Hf2Si(001) on an InS(010) substrate, lattice match 2
functional: ML-r2SCAN+rVV10 with HSE06 band edges
remark: this method failed a lab check
Ec − EF at the interface: 0.79 eV

Nb(110) on an OsSb2(010) substrate
functional: ML-r2SCAN+rVV10 with HSE06 band edges
remark: this method failed a lab check
Ec − EF at the interface: 0.04 eV

Ni3Si(100) on a PrCuS2(001) substrate
functional: ML-r2SCAN+rVV10 with HSE06 band edges
remark: this method failed a lab check; 4f levels left out
Ec − EF at the interface: 0.87 eV

ThN(100) on a BaTe(100) substrate
functional: ML-r2SCAN+rVV10 with HSE06 band edges
remark: this method failed a lab check
Ec − EF at the interface: -0.07 eV

TiAl3(001) on a SrHfO3(010) substrate
functional: ML-r2SCAN+rVV10 with HSE06 band edges
remark: this method failed a lab check
Ec − EF at the interface: 1.62 eV

YSb(100) on a MgPSe3(0001) substrate, lattice match 2
functional: ML-r2SCAN+rVV10 with HSE06 band edges
remark: this method failed a lab check
Ec − EF at the interface: 0.51 eV

SmRh(110) on a PbPo(100) substrate
functional: ML-r2SCAN+rVV10 with HSE06 band edges
remark: this method failed a lab check; 4f levels left out
Ec − EF at the interface: -0.21 eV

ZrGe(001) on a LiCl(100) substrate
functional: ML-r2SCAN+rVV10 with HSE06 band edges
remark: this method failed a lab check
Ec − EF at the interface: 3.14 eV

P63/mmc Zn(0001) on P63/mmc WSe2(0001)
functional: ML-r2SCAN+rVV10 with HSE06 band edges
remark: this method failed a lab check
Ec − EF at the interface: 0.52 eV

PdTe(10-10) on a GeS(100) substrate
functional: ML-r2SCAN+rVV10 with HSE06 band edges
remark: this method failed a lab check
Ec − EF at the interface: 1.30 eV

NdMg2(110) on a tetragonal HfO2(001) substrate
functional: ML-r2SCAN+rVV10 with HSE06 band edges
remark: this method failed a lab check; 4f levels left out
Ec − EF at the interface: 1.29 eV

Fm-3m PtIn2(111) on P3121 Te(10-10)
functional: ML-r2SCAN+rVV10 with HSE06 band edges
remark: this method failed a lab check
Ec − EF at the interface: 0.32 eV